These calculated values have been blurred a little, so none is exact.

Turning to an oxygen vacancy complexed with an interstitial hydrogen atom (V_{O}–H_{i}) in m-hafnia (remark: the atom fills the vacancy), the approximate hybrid DFT (HSE06) E_bind (neutral pair from neutral constituents, positive = bound) amounts to 3.0 eV.
For the 2D heterostructure SnSe/MoSeS, the CBM of SnSe relative to MoSeS expected from approximate r2SCAN+rVV10 with HSE06 band edges is about 1.0 eV.
In the approximate DFT (r2SCAN) description of carbon at the oxygen position complexed with nitrogen at the oxygen position (C_{O}–N_{O}) in monoclinic hafnia (remark: a level of C_O–N_O may be missing), the lowest energy found at a separation of 3.84 Å relative to the nearest-neighbor pair (charge state -3) is about -0.41 eV.
Our approximate HSE06+SOC estimate of the bulk-to-site segregation energy for C for Ge in the film (site 24, with 7 Ti as neighbours) at a contact of amorphous Ti0.50(Si,Ge)0.50 on Si0.5Ge0.5, wide sample 6 is -0.7 eV.
Next is silicon at the aluminum position complexed with a nitrogen vacancy (Si_{Al}–V_{N}) in wurtzite aluminum nitride (P6_3mc, hexagonal), where approximate PBE0 puts the metastable (2-/3-) CTL above the VBM at about 5.70 eV.
For carbon occupying Ge or Si lattice sites at the interface of Si0.75Ge0.25 on (001)-oriented silicon (1.69×10¹⁴/cm²) (remark: the alloy is an ordered stand-in), the approximate hybrid DFT (HSE06) change in the band discontinuities (Si0.75Ge0.25 minus silicon) is about 0.0 eV.
Turning to tetragonal SrO2(001) deposited on tetragonal Ba4Sb2O(001), the approximate r2SCAN+rVV10 with HSE06 band edges VBM of SrO2 relative to Ba4Sb2O amounts to -2.5 eV.
When Fm-3m Rh(100) on I41/a CaZnF4(001) (remark: this method failed a lab check: a barrier's change between two metals on one substrate) is treated with approximate r2SCAN+rVV10 with HSE06 band edges, the φBn is 2.62 eV.
Modelling Sn on Hf's site next to Ta on Hf's site in monoclinic HfO2 (P21/c) with approximate hybrid DFT (HSE06), one finds that the metastable (+/0) CTL below the CBM is 1.6 eV.
For Sn in place of Ge or Si at the interface of Si on Si0.75Ge0.25(001) (0.41×10¹⁴ per cm²) (remark: the alloy is an ordered stand-in), the band offset shift (Si − Si0.75Ge0.25) at the approximate DFT (r2SCAN) level of theory is about 0.00 eV.
Modelling the Cl interstitial at the interface between the Si layer and the underlying Si0.75Ge0.25(001) (0.83×10¹⁴/cm²) (remark: the alloy is an ordered stand-in) with approximate DFT (r2SCAN), one finds that the segregation energy from bulk Si0.75Ge0.25 is about -0.03 eV.
For zinc diffusing interstitially in zirconium orthosilicate (I4_1/amd, tetragonal, zircon-type, q = +2), the 3D migration energy Em (upper bound) at the approximate DFT (r2SCAN) level of theory is about 1.92 eV.
In this work, the E_bind (neutral pair from neutral constituents, positive = bound) for B on Ga's site next to a vacancy of Ga in wurtzite GaN (P63mc) (remark: B_Ga–v_Ga can rearrange into a lower defect) at the approximate hybrid DFT (HSE06) level is 0.2 eV.
Using approximate r2SCAN (VASP, relaxed), we find that the bulk-to-site segregation energy for the boron dopant replacing silicon at site 1 of atomic plane 3 (coordinated by 4 Si) at the interface between silicon and amorphous Zr0.50Si0.50, sample 3 is about -0.6 eV.
Estimated E_bind (n-type limit, EF = Ec, positive = bound) for carbon at the arsenic position complexed with an interstitial hydrogen atom (C_{As}–H_{i}) in cubic aluminum arsenide (approximate hybrid DFT (HSE06)): -0.40 eV.
